# Predictions of a model fitted to DFT for possibly hypothetical materials

With ML-r²SCAN shifted to the HSE06 gap, we obtain for AlTaO3 (P-31m) a direct absorption at 589 nm of 0.9 per μm.